# Predictions of a model fitted to DFT

ML-HSE06 + spin-orbit coupling gives In0.5625Ga0.4375As/Al0.125Ga0.875As0.25P0.5Sb0.25 on MgS(110) (remark: this method failed a lab check) an electron barrier from the first layer into the second of 0.64 eV.
ML-DFT (r2SCAN) predicts that the (103) surface of LaPd2P2 (I4/mmm) has a surface energy of 0.82 J/m2.